The numbers that follow are not calculations or measurements: all are machine-learned estimates of what the specified method would give. Some random noise has been added.

For CuAu(101) on C54-type TiSi2(111) with 3.0 atoms of C per square nanometre between them (remark: this method has passed no lab check, and failed one on pairs that react), the impurity-modified work of separation expected from estimated r2SCAN+rVV10 is about 1.8 J/m².
What does estimated r2SCAN+rVV10 give for the relaxed work of separation (cost per unit area of detaching the film, with the impurity on the more favourable face) of Sn(100) bonded to zircon-type ZrSiO4(101) with N at a coverage of 0.50 ML in between (remark: this method failed a lab check: a work of adhesion's change between two substrates)? about 1.47 J/m2.
In the estimated HSE06 description of substitutional Re on the Sc site and one C atom in place of a host O atom on neighbouring sites in bixbyite Sc2O3, the neutral complex binding energy is 3.46 eV.
For reference, the estimated HSE06 pair dissociation energy (energy needed to split the neutral pair into isolated neutral defects) for an extra Pt atom on the monolayer directly beside W occupying one Mo site in monolayer MoS2 is 1.45 eV.
Q: What is the estimated HSE06 pair binding energy (neutral charge states, negative if unbound) for monolayer MoS2 with Be substituting for Mo sitting right next to the W adatom? A: 4.46 eV.
The value we adopt for the estimated HSE06 binding energy of the Sr-on-Cd substitution next to Pt at an interstitial site in CdTe (F-43m) (remark: all defects neutral) is 0.7 eV.
In this work, the work of separation for a film of Rh(001) on ScPO4(100) (zircon structure) with O impurities at 7.9e14 cm⁻² at the interface (remark: not checked against measurements) at the estimated r2SCAN level is 0.3 J/m².
System: an extra Hf atom between lattice sites sitting between the BaSi (relaxed from COD 2311051) film and the Si(001) surface (remark: an idealized interface); functional: estimated r2SCAN; interface segregation energy (referenced to the dopant inside the semiconductor, negative if the best interface site attracts it): about -1.7 eV.
Entry for Au at an interstitial site paired with one Cr atom in an interstitial position at nearest-neighbour distance in cuprite Cu2O (remark: all defects neutral): estimated HSE06 pairwise binding energy = 3.1 eV.
Next is a single Te3V defect in Si with an interstitial Au atom attached, where estimated HSE06 puts the trap binding energy (last interstitial only, all species neutral, positive if trapped) at about 2.1 eV.
Estimated r2SCAN relaxed separation energy per unit area for an interface holding Al at an areal density of 12.9 nm^-2 between Ni(111) and tetragonal zirconia-type ZrO2(001) (remark: not checked against measurements): 1.56 J/m2.
The association energy (energy released on pairing, with all species neutral) for B substituting for Si adjacent to a single Ag interstitial in Si (Fd-3m), according to estimated HSE06, is 1.14 eV.
In estimated r2SCAN, the interfacial segregation energy (energy at the preferred interface site, taking the semiconductor interior as zero) associated with a substitutional Sb atom at the ZrRh3 (relaxed from COD 1539035)/Si(001) interface (remark: an idealized interface) is -0.73 eV.
